Approximate values from a learned model for materials that may not exist (not first-principles results).

Within ML-DFT-r2SCAN, a dilute Ge solute in Rh (space group Fm-3m) is found to have a dissolution energy from the elemental solute of -0.8 eV.

CH5B9Au5Fr(101) (space group P4/nmm, No. 129) (from the bulk band edges) was studied in ML-r2SCAN+rVV10, where its E_vac − E_VBM equals 4.9 eV.

Within ML-HSE06 with spin–orbit coupling, ZnxCd1−xSe (x = 0.5625)/In0.75Al0.1875Ga0.0625As0.75Sb0.25 on a (001) GaAs substrate (remark: this method failed a lab check) is found to have a CBO (In0.75Al0.1875Ga0.0625As0.75Sb0.25 − Zn0.5625Cd0.4375Se) of 0.0 eV.

Within ML-DFT-HSE06, Ca(N3)2 (space group Fddd, No. 70) is found to have a predicted band gap of 4.8 eV.

Within ML-DFT-r2SCAN, RbLi(NH2)2 (space group Pnma, No. 62) is found to have an effective mass (holes) of 3.1 m0.

The (107) surface of YNb4Zn2O2 (space group I4mm) was studied in ML-DFT-r2SCAN, where its surface energy σ equals 1.7 J m-2.

C22H24Cd2P6O14 (space group P-1, No. 2) was studied in ML-r2SCAN+rVV10, where its electron band mass equals 5 m0.